These calculated values have been blurred a little, so none is exact.

Here the Ec − ε(+2/+1) for a N dopant on an O site paired with a Fe dopant on a Ga site (N_O–Fe_Ga) in beta-Ga2O3 (remark: Fe_Ga–N_O(+2) has rearranged away from the named sites; the host may rearrange around Fe_Ga–N_O(+2)) is given by approximate DFT-HSE06 as 3.25 eV.
The Ec − ε(+2/0) obtained with approximate DFT-HSE06 for a Ge dopant on a Ga site paired with a Ge dopant on a Ga site (Ge_Ga–Ge_Ga) in monoclinic Ga2O3 (remark: at or just beyond a band edge in HSE06) is 0.17 eV.
In this work, the Ec − ε(+1/0) for As on Si's site next to a vacancy of Si in 4H-SiC (P63mc) (remark: As_Si–v_Si(+1) can rearrange into a lower defect; As_Si–v_Si(0) can rearrange into a lower defect; As_Si–v_Si can rearrange into a lower defect) at the approximate DFT-HSE06 level is about 1.9 eV.
Applied to a vacancy paired with a substitutional S dopant (V_C–S_C) in cubic diamond (C), approximate DFT-HSE06 gives the Ec − ε(-1/-2) as about 1.0 eV.
Applied to an O dopant on an As site paired with a Be dopant on an Al site (O_As–Be_Al) in B3 AlAs (remark: the host may rearrange around Be_Al–O_As(-2); at or just beyond a band edge in HSE06), approximate DFT-HSE06 gives the Ec − ε(0/-2) as about 0.00 eV.
